Machine-learning estimates, not calculations

According to ML-predicted r2SCAN+rVV10, cubic LaMg2(110) on top of orthorhombic SrGd2O4(001) (remark: this method failed a lab check: work of separation) has a work of separation of 1.6 J/m^2.

According to ML-predicted r2SCAN+rVV10, Pnma BaCO3(001) on Pnma SrCaSn(100) has a work of separation of 1.02 J/m^2.

At the ML-predicted r2SCAN+rVV10 level, cubic Sc3InN(100) on top of CaFe2O4-type SrY2O4(001) (remark: this method failed a lab check: work of separation) shows a work of separation of 1.63 J/m^2.

According to ML-predicted r2SCAN+rVV10, hexagonal ZrB2(10-11) on top of hexagonal SrPd5(0001) has a work of separation of 4.02 J/m^2.

According to ML-predicted r2SCAN+rVV10, tetragonal AlGaAs2(112) [zincblende (110)] on top of tetragonal Si3Ge(110) [diamond structure (100)] has a work of separation of 1.57 J/m^2.

At the ML-predicted r2SCAN+rVV10 level, hexagonal Co(0001) on top of C40 NbGe2(0001) shows a work of separation of 3.79 J/m^2.

According to ML-predicted r2SCAN+rVV10, tetragonal HgCdTe2(001) [zincblende (100)] on top of chalcopyrite MgGeP2(110) has a work of separation of 0.38 J/m^2.

According to ML-predicted r2SCAN+rVV10, hexagonal Ru7B3(0001) on top of hexagonal Ti5Si3(0001) has a work of separation of 5.44 J/m^2.

At the ML-predicted r2SCAN+rVV10 level, hexagonal NdGa2(0001) on top of cubic Cu3Au(110) shows a work of separation of 2.94 J/m^2.

At the ML-predicted r2SCAN+rVV10 level, monoclinic Pt3Si(11-1) on top of cubic BaMoO3(100) shows a work of separation of 1.78 J/m^2.

According to ML-predicted r2SCAN+rVV10, Sr(001) on Ta-ended TaN(10−11) (tungsten carbide structure) (remark: this method has passed no lab check, and failed one on pairs that react) has a work of separation of 1.83 J/m^2.

According to ML-predicted r2SCAN+rVV10, the Cu(111)/Nb2C(01−12) interface (remark: this method has passed no lab check, and failed one on pairs that react) has a work of separation of 3.13 J/m^2.

At the ML-predicted r2SCAN+rVV10 level, cubic NdB6(111) on top of cubic CdS(110) (remark: this method failed a lab check: work of separation) shows a work of separation of 0.66 J/m^2.

At the ML-predicted r2SCAN+rVV10 level, tetragonal MgSiAs2(110) on top of trigonal Sm2O2S(0001) shows a work of separation of 0.94 J/m^2.

At the ML-predicted r2SCAN+rVV10 level, cubic ZrO2(111) on top of orthorhombic LaOS(201) shows a work of separation of 0.97 J/m^2.

At the ML-predicted r2SCAN+rVV10 level, B2 HoRh(110) on top of hexagonal BN(0001) (remark: this method failed a lab check: work of separation) shows a work of separation of 0.53 J/m^2.

According to ML-predicted r2SCAN+rVV10, orthorhombic Pd7Se4(110) on top of hexagonal K3Sb(0001) (remark: this method failed a lab check: work of separation) has a work of separation of 1.07 J/m^2.

According to ML-predicted r2SCAN+rVV10, hexagonal Zr(0001) on top of orthorhombic Cs2Se3(010) (remark: this method failed a lab check: work of separation) has a work of separation of 1.99 J/m^2.

At the ML-predicted r2SCAN+rVV10 level, hexagonal Sr(0001) on top of trigonal V6C5(0001) shows a work of separation of 2.23 J/m^2.

According to ML-predicted r2SCAN+rVV10, the Zr(0001)/LaInO3(001) interface (remark: this method failed a lab check: a work of adhesion's change between two substrates) has a work of separation of 3.93 J/m^2.

At the ML-predicted r2SCAN+rVV10 level, rhombohedral Bi2Te3(0001) on top of tetragonal TlAlF4(001) shows a work of separation of 0.2 J/m^2.

According to ML-predicted r2SCAN+rVV10, cubic YZn(110) on top of cubic ZnGa2O4(110) (remark: this method failed a lab check: work of separation) has a work of separation of 2.9 J/m^2.

According to ML-predicted r2SCAN+rVV10, α-Ti3AlC2(0001) on top of orthorhombic Rb2Se3(010) (remark: this method failed a lab check: work of separation) has a work of separation of 2.02 J/m^2.

At the ML-predicted r2SCAN+rVV10 level, Pd(111) on W5Si3(101) (W5Si3 structure) (remark: this method has passed no lab check, and failed one on pairs that react) shows a work of separation of 4.65 J/m^2.

According to ML-predicted r2SCAN+rVV10, orthorhombic Y3Ge5(010) on top of rhombohedral CaCN2(01-12) (remark: this method failed a lab check: work of separation) has a work of separation of 0.77 J/m^2.

According to ML-predicted r2SCAN+rVV10, trigonal TiTe2(0001) on top of tetragonal Hf5Te4(110) has a work of separation of 0.67 J/m^2.

At the ML-predicted r2SCAN+rVV10 level, rhombohedral PdCoO2(0001) on top of hexagonal Be(10-10) shows a work of separation of 5.41 J/m^2.

At the ML-predicted r2SCAN+rVV10 level, Pm-3m ErMg(110) on I-43d Sc4C3(110) (remark: this method failed a lab check: work of separation) shows a work of separation of 2.57 J/m^2.

At the ML-predicted r2SCAN+rVV10 level, C15 YNi2(100) on top of orthorhombic CrB(111) shows a work of separation of 3.84 J/m^2.

According to ML-predicted r2SCAN+rVV10, tetragonal TiAl(110) on top of hexagonal KSnAs(10-10) (remark: this method failed a lab check: work of separation) has a work of separation of 1.49 J/m^2.

At the ML-predicted r2SCAN+rVV10 level, cubic Ag2O(100) on top of cubic CsBr(110) shows a work of separation of 0.75 J/m^2.

According to ML-predicted r2SCAN+rVV10, fluorite ThO2(110) on top of orthorhombic Sb2Se3(100) has a work of separation of 0.44 J/m^2.